Approximate values from a learned model.

ML-r2SCAN+U and HSE06 run on Ag₈GeS₆ (Pmn2₁) finished: birefringence = 0.04
ML-DFT-r2SCAN run on strontium dihydride (Pnma) finished: gap slope with pressure = -1 meV/GPa